compound, space group, system, functional, remark, result
Mo(110) on TiO2-ended BaTiO3(001) (cubic perovskite structure), -, -, ML-r2SCAN+rVV10 with HSE06 band edges, -, n-SBH 0.0 eV
trigonal InBaIO6, "P312, #149", -, ML-DFT-HSE06, -, predicted bandgap energy 4.1 eV
rhombohedral Ti8Si3N10(0001) surface, "R3m, #160", -, ML-DFT-r2SCAN, -, surface energy 0.2 J m-2
tetragonal AgHf2Sc2, "I-4, #82", -, ML-DFT-r2SCAN, -, bulk modulus K 83 GPa
cubic elemental manganese, "I-43m, #217", hafnium dissolved at low concentration, ML-DFT-r2SCAN, -, solution energy relative to the elemental solute -0.2 eV
tetragonal BiSn5In4(101) surface, "P4/mmm, #123", -, ML-DFT-r2SCAN, -, work function Φ 4.1 eV
TiNi2Ga contact to silicon (111), -, -, ML-DFT-r2SCAN, -, γ_int 0.1 J m-2
InxGa1−xAs (x = 0.875)/AlxGa1−xSb (x = 0.3125) interface grown on GaSb(001), -, -, ML-HSE06 + spin-orbit coupling, this method failed a lab check, VBO (first layer relative to the second layer) -0.4 eV
molybdenum containing dissolved arsenic at 600 kelvin, -, -, ML-DFT-r2SCAN, -, grain-boundary segregation free energy ΔG_seg -1.2 eV
HfNi2Ga on AlSb(001), -, -, ML-r2SCAN with HSE06 band edges, this method failed a lab check, n-SBH 0.9 eV
cubic V3Sb (110) grown on cubic germanium (100), -, -, ML-r2SCAN+rVV10, this method failed a lab check, work of separation W_sep 4.2 J m-2
monoclinic NiNb4YO12, "P21/m, #11", -, ML-TASK, -, predicted bandgap energy 0.0 eV
cubic iridium (100)/cubic calcium oxide (100) contact, -, -, ML-r2SCAN+rVV10 with HSE06 band edges, this method failed a lab check, n-SBH 2.7 eV
hexagonal Mg3La2Ge7, "P-62m, #189", -, ML-DFT-r2SCAN, -, predicted bandgap energy 0.0 eV
Pt3Sn (111) deposited on Ti-terminated Ti2AlN (0001) (211 MAX type), -, -, ML-r2SCAN+rVV10, this method failed a lab check, work of separation W_sep 5.2 J m-2
tetragonal MgB50C2, "P-42m, #111", -, ML-DFT-r2SCAN, -, αV/3 at 300 K 3 ppm/K
trigonal OsRbCsF6, "P312, #149", at 300 K, ML-DFT-r2SCAN, -, lattice thermal conductivity without isotope scattering 0.6 W m⁻¹ K⁻¹
triclinic BeLiBO3, "P-1, #2", -, ML-DFT-r2SCAN, without LO-TO splitting, highest Γ-point phonon frequency 1374 cm⁻¹
amorphous Co58Hf16Ni5B21, -, -, ML-DFT-r2SCAN, a learned potential made the glass, mass per unit volume 10.1 g/cm^3
tetragonal Ga2IrTh, "P4/mmm, #123", -, ML-DFT-PBEsol, -, modulus of rigidity 51 GPa
tetragonal Pd4Mn(121) surface, "I4/m, #87", -, ML-RPBE, -, energy of hydrogen adsorption with the revised Perdew–Burke–Ernzerhof (RPBE) functional -0.4 eV
Ni in Ir at 900 K, -, -, ML-DFT-r2SCAN, -, grain-boundary segregation free energy ΔG_seg -0.2 eV
In0.0625Al0.875Ga0.0625N/InxAl1−xN (x = 0.0625) interface grown on GaN(0001), -, -, ML-HSE06 + spin-orbit coupling, this method failed a lab check, VBO (first layer relative to the second layer) 0.0 eV
tetragonal Mo3Ti2, "I4/mcm, #140", -, ML-DFT-r2SCAN, -, plasma frequency 5.3 eV
Mg2Y on 6H-SiC(000-1), -, -, ML-r2SCAN with HSE06 band edges, this method failed a lab check, n-SBH 1.4 eV
monoclinic Ac2YK3Se6, "C2/m, #12", "Ac_Y, in the growth that favours it most", ML-r2SCAN+rVV10 with HSE06 band edges, further charges may be stable, defect formation energy E^f for a mid-gap Fermi level 0.0 eV
tetragonal GaPt2BS4, "I-42m, #121", -, ML-r2SCAN+rVV10, -, modulus of rigidity 33 GPa
Si1−xGex (x = 0.71875)/Si1−xGex (x = 0.0625) interface grown on Si0.835Ge0.165(001), -, -, ML-HSE06 + spin-orbit coupling, this method failed a lab check, CBO (second layer relative to the first layer) -0.3 eV
amorphous (TiO2)0.623(WO3)0.284(Nb2O5)0.093, -, -, ML-r2SCAN with HSE06's shift, a learned potential made the glass; this method failed a lab check, predicted Tauc bandgap Eg 4.0 eV
tetragonal AgFeGe4, "I4/mcm, #140", -, ML-DFT-r2SCAN, -, enthalpy of formation 0.2 eV/atom
rhombohedral AuW3YS13, "R3, #146", -, ML-r2SCAN+rVV10, -, electron effective mass m* 2.0 m0
amorphous (MgO)0.555(Sc2O3)0.239(SiO2)0.155(Ta2O5)0.052, -, -, ML-DFT-r2SCAN, a learned potential made the glass, predicted electronic band gap taking tail states into account 4.0 eV